amorphous In37Zn36Sn27 oxide by ML-r2SCAN+rVV10 (remark: a learned potential made the glass) → energy of formation ΔE_f -1.71 eV/atom
Na2HgSnTe2O2 (C2, monoclinic) by ML-r2SCAN+rVV10 (remark: without LO-TO splitting) → highest phonon wavenumber at q = 0 (without LO–TO splitting) 616 cm^-1
Cd(0001) on top of Si-ended X1 oxyorthosilicate-type La2SiO5(010) by ML-r2SCAN+rVV10 with HSE06 band edges → electron Schottky barrier 2.10 eV
NiV on amorphous ZrO2 by ML-r2SCAN meta-GGA (remark: a learned potential made the glass; this method failed a lab check) → gate electrode EWF 4.14 eV
BaMg5Au2 (Immm), (103) surface by ML-RPBE → E_ads of CO (RPBE) -0.37 eV
YSn3 in contact with β-Ga2O3(100) by ML-r2SCAN meta-GGA → interfacial energy -2.14 J/m^2
Sc4HfN5 (I4/mmm, tetragonal) by ML-r2SCAN meta-GGA → compression modulus 228 GPa
BaTe3O7 (P21/c, monoclinic) by ML-HSE06, on the structure from r2SCAN+U → electronic dielectric constant 3.88
amorphous Ge41Si15Se44 by ML-r2SCAN+D3 (remark: a learned potential made the glass) → per-atom formation energy -0.10 eV/atom
LiInHgZnS4 (I-4) by ML-HSE06 hybrid DFT → estimated electronic band gap 2.40 eV
Cc Cu2SiSe3(010) on I4/mmm Li3PaF8(110) by ML-r2SCAN+rVV10 with HSE06 band edges → E_v(film) - E_v(substrate) 5.17 eV
crystalline NbAlN2 gate on amorphous ZrO2 by ML-r2SCAN meta-GGA (remark: a learned potential made the glass; this method failed a lab check) → gate electrode EWF 3.84 eV
fcc Co(100)/rhombohedral BaTiO3(11-20) by ML-r2SCAN+rVV10 (remark: this method failed a lab check) → ideal work of separation (W_sep) 1.35 J/m^2
α-Al, Ti in dilute solid solution by ML-r2SCAN meta-GGA → impurity solution energy relative to its pure element -1.15 eV
Y4Cu12Al (Im-3m, cubic) by ML-r2SCAN meta-GGA → unscreened plasma frequency 3.76 eV
Sr6Cd9Bi6As4 (P63mc), (11-20) surface, from the bulk band edges by ML-HSE06 hybrid DFT → ionization potential (IP) 3.69 eV